Estimated by a model fitted to DFT

SmRh (100)/monoclinic HfO2 (10-1)
functional: estimated r2SCAN+rVV10
remark: this method failed a lab check: work of separation
separation work: 2.12 J/m2

Ag (110)/ThOSe (001)
functional: estimated r2SCAN+rVV10
remark: this method failed a lab check: work of separation
separation work: 0.86 J/m2

ScF3 (110)/CaMg2Sb2 (0001)
functional: estimated r2SCAN+rVV10
separation work: 0.75 J/m2

C2/m AlNbO4(001) on I4/mmm Sr2ZnN2(001)
functional: estimated r2SCAN+rVV10
separation work: 0.83 J/m2

ScB12 (100)/HfMo2 (110)
functional: estimated r2SCAN+rVV10
separation work: 5.42 J/m2

hexagonal C (0001)/Pt6Si5 (001)
functional: estimated r2SCAN+rVV10
separation work: 0.44 J/m2

Pnma Co2Si(001) on P63/mmc Ti2GaN(0001)
functional: estimated r2SCAN+rVV10
separation work: 4.88 J/m2

I4/mcm Ir3Si(001) on I4/mmm Y2BiO2(101)
functional: estimated r2SCAN+rVV10
separation work: 2.27 J/m2

I4/mcm CuAl2(101) on I-42d CuAlS2(101)
functional: estimated r2SCAN+rVV10
remark: this method failed a lab check: work of separation
separation work: 1.15 J/m2

Pm-3n W(110) on P63/mmc MnSb(10-10)
functional: estimated r2SCAN+rVV10
separation work: 3.3 J/m2

Fe2O3 (10-11)/CaO (100)
functional: estimated r2SCAN+rVV10
separation work: 1.31 J/m2

Sr2ZnN2 (001)/SrMg2As2 (10-11)
functional: estimated r2SCAN+rVV10
separation work: 0.75 J/m2